Estimates from a network trained on simulations for materials that may not exist (not first-principles results).

ML-DFT-r2SCAN run on TiV2Zn3Sn2P4O24 [C2/m] finished: stiffness matrix element C66 = 48.5 GPa
ML-DFT-r2SCAN run on tetragonal AgInY₈Na₂ [I4₁md, No. 109] finished: stiffness matrix element C66 = 21.3 GPa
ML-r2SCAN+rVV10 run on Tl2Ba3Cu2V2S10 [C2/m] finished: stiffness matrix element C66 = 13.7 GPa
ML-DFT-r2SCAN run on orthorhombic Zn₄Sr₆SbP [Cmmm, No. 65] finished: stiffness matrix element C66 = 19.8 GPa
ML-DFT-r2SCAN run on orthorhombic AgAsO₂ [Pbcm, No. 57] finished: stiffness matrix element C66 = 8.9 GPa
ML-DFT-r2SCAN run on orthorhombic ZnNi₂Co₂ [Immm, No. 71] finished: stiffness matrix element C66 = 122.9 GPa
ML-DFT-r2SCAN run on monoclinic NiCuSe₃ [C2/m, No. 12] finished: stiffness matrix element C66 = 22.3 GPa
ML-DFT-r2SCAN run on NbGa3B2 [P-1] finished: stiffness matrix element C66 = 84.9 GPa